# Approximate values from a learned model for real and hypothetical materials

Zn3GaAlSe6 in R3, Al_Ga / ML-r²SCAN with HSE06 band edges (remark: further charges may be stable) / (1+/0) charge transition level above the VBM 0.02 eV
Mg3Te2Se in Cc, V on Te's site / ML-r²SCAN+rVV10 with HSE06 band edges (remark: further charges may be stable) / (1+/0) charge transition level above the VBM 1.16 eV
Be8SiGe7As16 in I-42d, V_As / ML-r²SCAN with HSE06 band edges (remark: further charges may be stable) / (1+/0) charge transition level above the VBM 0.24 eV
YNbO4 in I41/a, Hf_Y / ML-r²SCAN with HSE06 band edges (remark: further charges may be stable) / (1+/0) charge transition level above the VBM 4.47 eV
Ca3LaN3 in P63/mmc, V_N / ML-r²SCAN with HSE06 band edges (remark: further charges may be stable) / (1+/0) charge transition level above the VBM 1.81 eV
Ba2CaAl2As4 in C2/m, Co on Ca's site / ML-r²SCAN+rVV10 with HSE06 band edges (remark: further charges may be stable) / (1+/0) charge transition level above the VBM 0.10 eV
ZnAl2O4 in Fd-3m, Zn_i / ML-r²SCAN with HSE06 band edges (remark: further charges may be stable) / (1+/0) charge transition level above the VBM 5.34 eV
MgV2O6 in Pbcn, Si_V / ML-DD-RSH-CAM (remark: further charges may be stable) / (1+/0) charge transition level above the VBM 1.41 eV
NaVO3 in C2/c, N on O's site / ML-HSE06 hybrid DFT (remark: further charges may be stable) / (1+/0) charge transition level above the VBM 1.74 eV
BaHoAgPdSe5 in P-1, Pt_Ho / ML-r²SCAN+rVV10 with HSE06 band edges (remark: further charges may be stable; 4f levels left out) / (1+/0) charge transition level above the VBM 0.20 eV
CuHgSeBr in Pmma, Li_i / ML-HSE06 hybrid DFT (remark: further charges may be stable) / (1+/0) charge transition level above the VBM 1.63 eV
ZrGeO4 in I41/amd, Ge_Zr / ML-r²SCAN with HSE06 band edges (remark: further charges may be stable) / (1+/0) charge transition level above the VBM 0.82 eV
MgHgSn2As4 in I-4, Sb_Sn / ML-HSE06 hybrid DFT (remark: further charges may be stable) / (1+/0) charge transition level above the VBM 0.45 eV
MoSeS in R3m, Cl_Se / ML-r²SCAN+rVV10 with HSE06 band edges (remark: further charges may be stable) / (1+/0) charge transition level above the VBM 1.00 eV
HgCdSe2 in Cm, Cd_Se / ML-HSE06 hybrid DFT (remark: further charges may be stable) / (1+/0) charge transition level above the VBM 0.65 eV
ScSb in F-43m, V_Sb / ML-r²SCAN+rVV10 with HSE06 band edges (remark: further charges may be stable) / (1+/0) charge transition level above the VBM 1.15 eV
Lu2Te3 in C2/m, H_i / ML-r²SCAN with HSE06 band edges (remark: further charges may be stable) / (1+/0) charge transition level above the VBM 0.65 eV
Ca3AsN in Pm-3m, N_i / ML-DD-RSH-CAM (remark: further charges may be stable) / (1+/0) charge transition level above the VBM 0.63 eV
tetragonal Sr2MgWO6, Cr_Mg / ML-r²SCAN with HSE06 band edges (remark: further charges may be stable) / (1+/0) charge transition level above the VBM 3.88 eV
defect chalcopyrite ZnAl2Se4, Se_Zn / ML-HSE06 hybrid DFT (remark: further charges may be stable) / (1+/0) charge transition level above the VBM 0.78 eV
CdO2 in Pa-3, Cl_O / ML-HSE06 hybrid DFT (remark: further charges may be stable) / (1+/0) charge transition level above the VBM 0.68 eV
Ag2OsCl6 in R-3, Pt on Cl's site / ML-r²SCAN+rVV10 with HSE06 band edges (remark: further charges may be stable) / (1+/0) charge transition level above the VBM 0.45 eV
SrMgSbF in P4/nmm, Ga_Mg / ML-HSE06 hybrid DFT (remark: further charges may be stable) / (1+/0) charge transition level above the VBM 1.31 eV